Formula	Space group	System	Theory	Result
Ba2Bi2O9TaY	P-1	-	ML-r²SCAN	hole effective mass 3.09 m₀
Cs2Mn2(Bi2O7)F2	Pbcn	-	ML-r2SCAN+U	hole effective mass 6.1 m₀
As2Mg10O17Tc	P-1	-	ML-r2SCAN+U	hole effective mass 17.4 m₀
Ag7K8LiO8	P63mc	-	ML-r2SCAN+rVV10	hole effective mass 11.2 m₀
Cl6ScTa	C2/m	-	ML-r2SCAN+rVV10	hole effective mass 5.2 m₀
Li5O20RbTe4Tl2	C2/m	-	ML-r²SCAN	hole effective mass 5.6 m₀
Ca3PbSe4	P2/c	carriers: holes	ML-HSE06 with spin-orbit coupling where it matters, averaged at 300 K, over all directions	HSE06 mean hole effective mass mh* 0.65 m₀
ClH2IO2Sr2	P3m1	-	ML-r²SCAN	hole effective mass 1.60 m₀
Rb3Br2Cl	Immm	-	ML-r2SCAN+rVV10	hole effective mass 3.02 m₀
F10Li4Pb3	Pm-3m	-	ML-r²SCAN	hole effective mass 2.85 m₀
NbO4V	C2/m	-	ML-r2SCAN+U	hole effective mass 9.5 m₀
C4H8ClRu	P21/c	-	ML-r2SCAN+rVV10	hole effective mass 20.9 m₀
Sr4BeO6	R-3c	-	ML-r²SCAN	hole effective mass 3.3 m₀
Cl2OTa	Cmmm	-	ML-r2SCAN+rVV10, averaged at 300 K	average effective mass of holes 5.7 m₀
ScTiV4Br6Cl6	P-1	-	ML-r2SCAN+U+rVV10	hole effective mass 22.3 m₀
Ba6Sb3AsN10	Aem2	-	ML-r2SCAN+rVV10	hole effective mass 2.36 m₀
F4HgMn	R-3m	-	ML-r2SCAN+U+rVV10	hole effective mass 5.3 m₀
I8Na2SnU	R-3m	-	ML-r2SCAN+U	hole effective mass 2.29 m₀
AgFO2	C2221	-	ML-r²SCAN	hole effective mass 4.5 m₀
CaO24Pt5Sr7Ti3	Cm	-	ML-r2SCAN+U	hole effective mass 2.81 m₀
Ag2F11SbXe	C2/c	-	ML-r2SCAN+rVV10	hole effective mass 3.4 m₀
BiIK2O6	Fm-3m	-	ML-r²SCAN	hole effective mass 0.75 m₀
Ca2N3W	P-1	-	ML-r²SCAN	hole effective mass 2.47 m₀
PbMgO3	R3c	-	ML-r2SCAN+U	hole effective mass 3.5 m₀